Values estimated by a neural network for possibly hypothetical materials.

## BiCuTiO₄ (space group P3, trigonal)
ML-r²SCAN results
remark: without LO-TO splitting
ω_max(Γ): 722 cm^-1

## (ZnO)₀.₅₅₆(WO₃)₀.₂₁₄(ZrO₂)₀.₁₆(In₂O₃)₀.₀₇ glass
ML-r2SCAN+rVV10 results
remark: a learned potential made the glass
per-atom formation energy: -2.16 eV atom⁻¹

## (001) Ga₃Zr₈Si₅Ge₈ surface (space group Pm, monoclinic)
ML-r²SCAN results
surface energy: 1.21 J/m²

## LuSi on H-terminated diamond(110)
ML-r²SCAN results
interfacial energy per unit area (γ_int): 0.57 J/m²

## Hg0.3125Zn0.5625Mg0.125S/Ge on Al0.5625Ga0.4375As(001)
ML-HSE06+SOC results
remark: this method failed a lab check
valence band offset of Hg₀.₃₁₂₅Zn₀.₅₆₂₅Mg₀.₁₂₅S with respect to Ge: -1.69 eV

## In₃Ir in contact with silica
ML-r²SCAN results
remark: a learned potential made the glass
rigid work of separation: 0.10 J/m²

## Ca2PbIrO6 (space group P21/c)
ML-r²SCAN results
shear modulus μ: 48.2 GPa

## CdGa₂O₄ (space group Fd3̄m, cubic)
ML-HSE results
estimated energy band gap: 3.41 eV

## ordered Sr₀.₅Ca₀.₅S (space group R3̄m, rhombohedral)
ML-r2SCAN+rVV10 results
hole effective mass m_h*: 0.86 mₑ

## interface between HfMo₂ and SiGe(110)
ML-r2SCAN with HSE06 band edges results
remark: this method failed a lab check
barrier height Φ_Bn: 0.54 eV

## Be10TeSeS4O4 (space group Cm), at 300 K
ML-r²SCAN results
lattice contribution to thermal conductivity in the isotopically pure limit: 38 W m-1 K-1

## VF3 (space group C2/c)
ML-r2SCAN+U results
electron band mass: 9.5 mₑ